# Approximate values from a learned model for possibly hypothetical materials (not calculations)

At the ML-r2SCAN level, orthorhombic Ca4Y2NiGa2O11 (space group Immm, No. 71) shows a D_calc of 4.69 g/cc.
According to ML-r2SCAN, BaCeCu4 (space group C2/m) has a cohesive energy of 3.64 eV/atom.
According to ML-r²SCAN with HSE06's shift, amorphous Si25H44Ni27N4 at 2.464 g/cm³ (remark: a learned potential made the glass; this method failed a lab check) has a RI at 633 nm of 2.79.
At the ML-r2SCAN level, monoclinic Sr7In22CuRu7 (space group P21/m, No. 11) shows a heat of formation with spin-orbit effects included of -0.32 eV/atom.
According to ML-r2SCAN, PtCuNi (space group P1) has an imaginary part of the relative permittivity at 633 nm of 23.3.
According to ML-r2SCAN, orthorhombic Mg3Au2Al (space group Pmc21, No. 26) has a D_calc of 7.42 g/cc.
At the ML-r²SCAN+rVV10 level, monoclinic C16H14Se6Zn (space group P21, No. 4) shows an n-type DOS effective mass of 4.3 m0.
At the ML-r²SCAN+rVV10 level, monoclinic SbMo3O11 (space group P21/c, No. 14) shows a mean atomic volume of 14.0 Å³/atom.
According to ML-r2SCAN, rhombohedral Sc3Mn2Fe5Cu (space group R-3m, No. 166) has a ρλ product along the least favorable axis of 25.8 ×10⁻¹⁶ Ω m².
At the ML-r²SCAN + spin-orbit coupling level, monoclinic Y2H6TeO6Cl2 (space group P21/c, No. 14) shows a valence-band spin splitting Δv of 0.00 meV.
At the ML-r2SCAN level, Sr3AgSn3 (space group C2/m) shows an intensity reflection coefficient at 633 nm of 44.7 %.
At the ML-r²SCAN+rVV10 shifted to the HSE06 gap level, monoclinic Li3AgSb8H16S4I4 (space group P21, No. 4) shows a real part of the complex refractive index at 589 nm of 2.65.